Estimates, from a fitted model

Each compound, then its ML-estimated zero-frequency dielectric constant
Gd2EuSe4 is 17
AsSe2Cl (Pm-3m) is 11
Ho2YbKO5 is 17
CaKPO4 is 9
NbMn2YSe6 is 22
PbMo0.98W0.02O4 is 28
SmGaO3 is 20
KGaP2S7 is 8